Machine-learning estimates, not calculations

crystal; functional; remark; result
hexagonal yttrium disilicide (10-10)/cubic MgAu (111); ML-estimated r2SCAN+rVV10; -; work per unit area to separate the interface into two free surfaces 1.91 J/m2
film of CuAu (101) on disilicon dinitride oxide (010) (sinoite type); ML-estimated r2SCAN+rVV10; this method failed its lab check; reversible work per unit area to separate the interface into two free surfaces 1.4 J/m2
hexagonal vanadium diboride (10-11)/D03-ordered triiron aluminide (100); ML-estimated r2SCAN+rVV10; -; work per unit area to separate the interface into two free surfaces 4.45 J/m2
cubic yttrium dihydride (111)/α-W (110); ML-estimated r2SCAN+rVV10; -; work per unit area to separate the interface into two free surfaces 2.69 J/m2
tetragonal molybdenum monoboride (001)/rhombohedral antimony (0001); ML-estimated r2SCAN+rVV10; -; work per unit area to separate the interface into two free surfaces 1.4 J/m2
film of rhenium (0001) on titanium disilicide (001) (C49 structure); ML-estimated r2SCAN+rVV10; this method has passed no lab check, and failed one on pairs that react; reversible work per unit area to separate the interface into two free surfaces 4.01 J/m2
Fd-3m LaRu2(111) on Ibam Ti6Ge5(110); ML-estimated r2SCAN+rVV10; -; work per unit area to separate the interface into two free surfaces 3.01 J/m2
cubic HfRu (110)/tetragonal titanium trialuminide (001); ML-estimated r2SCAN+rVV10; -; work per unit area to separate the interface into two free surfaces 3.79 J/m2
orthorhombic InGaN2 (100) [wurtzite (11-20)]/tetragonal barium titanate (100); ML-estimated r2SCAN+rVV10; -; work per unit area to separate the interface into two free surfaces 2.62 J/m2
Im-3m Fe(110) on I41/a SrAu2O4(110); ML-estimated r2SCAN+rVV10; this method failed a lab check: work of separation; work per unit area to separate the interface into two free surfaces 3.6 J/m2
B2 PrHg (110)/monoclinic gadolinium niobate (010); ML-estimated r2SCAN+rVV10; this method failed a lab check: work of separation; work per unit area to separate the interface into two free surfaces 1.14 J/m2
cubic indium oxide (110)/rhombohedral boron (11-20); ML-estimated r2SCAN+rVV10; -; work per unit area to separate the interface into two free surfaces 2.45 J/m2
P4/mmm FePt(101) on Fm-3m K2O(110); ML-estimated r2SCAN+rVV10; this method failed a lab check: work of separation; work per unit area to separate the interface into two free surfaces 0.78 J/m2
P63/mmc Mg(10-10) on P42/nmc ZrO2(001); ML-estimated r2SCAN+rVV10; this method failed a lab check: work of separation; work per unit area to separate the interface into two free surfaces 1.08 J/m2
P63/mmc Mg(10-11) on R3m InSe(0001); ML-estimated r2SCAN+rVV10; this method failed a lab check: work of separation; work per unit area to separate the interface into two free surfaces 0.38 J/m2
trigonal tellurium (10-10)/cubic copper(I) iodide (100); ML-estimated r2SCAN+rVV10; -; work per unit area to separate the interface into two free surfaces 0.33 J/m2
cubic MgAu (111)/tetragonal diplatinum silicide (101); ML-estimated r2SCAN+rVV10; -; work per unit area to separate the interface into two free surfaces 2.29 J/m2
Fm-3m DyH2(111) on P-3m1 HfS2(0001); ML-estimated r2SCAN+rVV10; this method failed a lab check: work of separation; work per unit area to separate the interface into two free surfaces 1.49 J/m2
film of barium (110) on nickel monosilicide (210) (MnP type); ML-estimated r2SCAN+rVV10; this method has passed no lab check, and failed one on pairs that react; reversible work per unit area to separate the interface into two free surfaces 2.3 J/m2
fluorite-type PtIn2 (111)/rhombohedral KNdTe2 (0001); ML-estimated r2SCAN+rVV10; this method failed a lab check: work of separation; work per unit area to separate the interface into two free surfaces 0.44 J/m2
cubic boron nitride (110)/monoclinic zirconium trisulfide (001); ML-estimated r2SCAN+rVV10; -; work per unit area to separate the interface into two free surfaces 0.43 J/m2
tetragonal molybdenum disilicide (001)/cubic actinium dihydride (110); ML-estimated r2SCAN+rVV10; -; work per unit area to separate the interface into two free surfaces 1.63 J/m2
hexagonal CaAgAs (0001)/tetragonal lutetium orthovanadate (100); ML-estimated r2SCAN+rVV10; -; work per unit area to separate the interface into two free surfaces 1.02 J/m2
orthorhombic V6Si5 (010)/face-centered cubic palladium (111); ML-estimated r2SCAN+rVV10; -; work per unit area to separate the interface into two free surfaces 4.62 J/m2